Predictions of a model fitted to DFT for materials that may not exist (not simulated directly):

## Rh, Bi at infinite dilution
ML-r2SCAN results
E$_{sol}$ relative to the pure solute element: 0.99 eV

## Cu2MnSiSe2S2 in Pmn21, (100) surface
ML-r2SCAN results
VBM depth below vacuum: 5.35 eV

## interface of AlGaAs (Al content 56.25%) with InAlP (In content 81.25%), coherently strained to (001)-oriented GaAs
ML-HSE06 + SOC results
remark: this method failed a lab check
conduction band offset (In$_{0.8125}$Al$_{0.1875}$P relative to Al$_{0.5625}$Ga$_{0.4375}$As): -0.26 eV

## Sc2GeSe4 in Fd-3m, Br on Se's site
ML-r2SCAN+rVV10 with HSE06 band edges results
remark: further charges may be stable
(+/0) defect level above the top of the valence band: 1.19 eV